Properties predicted by machine learning:

ML-r²SCAN+rVV10 predicts that the Re(0001)–BeO(10−10) interface (remark: this method failed a lab check) has a work of adhesion (at most twice the metal's surface energy) of 0.9 J/m².
ML-r²SCAN+rVV10 shifted to the HSE06 gap gives Na2SSiTe2 in P4/m an efficiency of an ideal solar cell 0.5 μm thick by direct absorption of 6 %.